Machine-learning estimates, not calculations

Calculations on Al_int(+1) in HfO2 (space group P21/c) (monoclinic) with estimated r2SCAN yield a migration barrier of 2.67 eV. Calculations on vacancy-mediated vanadium diffusion on the silicon sublattice in Si (neutral) with ML-HSE06 yield a migration barrier of 1.8 eV. Calculations on Y occupying one Ga site paired with F occupying one P site at nearest-neighbour distance in zinc-blende GaP with ML-HSE06 (remark: shallow levels aren't counted) yield a +2/+1 ionization level above the VBM of 0.84 eV. Calculations on As substituting for N directly beside the Zr-on-Si substitution in sinoite (Si2N2O) with ML-predicted HSE06 (remark: shallow levels aren't counted) yield a (-1/-2) level measured from the valence band maximum of 5.55 eV. Calculations on the Hf_Ga-In_Ga pair in wurtzite GaN (space group P63mc) with surrogate HSE06 yield an energy gain upon Hf_Ga(+1) + In_Ga(0) → Hf_Ga–In_Ga(+1) of 0.02 eV. Calculations on Nb in place of one Si atom next to interstitial Fe in α-quartz SiO2 with ML-HSE06 (remark: shallow levels aren't counted) yield a thermodynamic charge transition level (+3/+2) from the valence band of 0.81 eV. Calculations on P interstitial [+1] in ZnO (space group P63mc) (wurtzite) with estimated r2SCAN yield a migration barrier of 1.18 eV. Calculations on the Mg_Y-Ta_Y pair in C-type Y2O3 with ML-HSE06 (remark: shallow levels aren't counted) yield a transition level below conduction band (+2/+1) of 5.15 eV. With ML-estimated HSE06, we obtain for substitutional P on the B site as a nearest neighbour of substitutional W on the B site in cubic BAs (space group F-43m) a reaction energy gain for P_B(+2) + W_B(+1) → P_B–W_B(+3) of -0.65 eV. With estimated HSE06, we obtain for Ge on Mg's site next to Sc on Mg's site in rock-salt MgO a binding energy for Ge_Mg(0) + Sc_Mg(+1) → Ge_Mg–Sc_Mg(+1) of 0.16 eV. Calculations on substitutional Hf on the Si sublattice diffusing with a Si vacancy in the 0 charge state in SiC (3C) with estimated r2SCAN yield a rate-limiting migration barrier of 5.19 eV. Calculations on the nearest-neighbour configuration of one Hf atom in place of a host Al atom and the Ge_Al substitutional defect in θ-Al2O3 with estimated HSE06 (remark: shallow levels aren't counted) yield a -1/-2 level, VBM-referenced of 6.1 eV. Calculations on substitutional calcium on the silicon sublattice next to a Fe_i interstitial in β-Si3N4 with surrogate HSE06 yield a binding energy in the neutral charge state of 4.24 eV. With estimated HSE06, we obtain for the Na_B-Ti_B complex in h-BN (remark: shallow levels aren't counted) a -1/-2 ionization level above the VBM of 4.67 eV. With ML-predicted HSE06, we obtain for the Sr_Ga substitutional defect in the first coordination shell of Y occupying one Zn site in crystalline InGaZnO4, with Ga and Zn ordered in rows (remark: shallow levels aren't counted) a depth of the +2/+1 level below the CBM of 2.8 eV. Calculations on Ta(i) carrying total charge +4 in SiGe, ordered as zinc blende (the real alloy is random) with ML-HSE06 yield a hopping barrier for long-range diffusion of 1.84 eV.